Surrogate-model predictions

crystal	symmetry	system	method	remark	(0/−) charge transition level above the VBM [eV]
wurtzite AlN	P63mc	Mn on Al's site next to O on N's site	estimated HSE06	shallow levels aren't counted	5.43